formula & space group & system & theory & remark & result \\
\hline
a-Ge$_8$Pb$_8$Se$_{17}$Te$_{67}$ & - & - & ML-r2SCAN+rVV10 & a learned potential made the glass & formation energy 0.02 eV/atom \\
GaAs & P63mc & Cr on As's site & ML-r2SCAN with HSE06 band edges & further charges may be stable & transition level above valence band (0/-1) 0.58 eV \\
HfTe$_3$ (2L) & - & - & ML-r2SCAN+rVV10 & this method failed a lab check & work of separation 0.381 J/m² \\
interface of GaAs with Si, coherently strained to (001)-oriented Si & - & - & ML-HSE06+SOC & this method failed a lab check & hole barrier from the first layer into the second 0.53 eV \\
AuGa on N-terminated diamond(110) & - & - & ML-r2SCAN with HSE06 band edges & this method failed a lab check & electron barrier 2.24 eV \\
Hf(0001) on YAlO3(010) (orthorhombic perovskite structure) & - & - & ML-r2SCAN+rVV10 & this method failed a lab check & work of separation 3.08 J/m² \\
Y6Mg4CuPd6W & P-42m & - & ML-r2SCAN & - & plasma frequency 3.04 eV \\
Ca$_6$MgGa$_5$ & Cmmm, #65 & - & ML-r2SCAN & - & predicted band gap 0.00 eV \\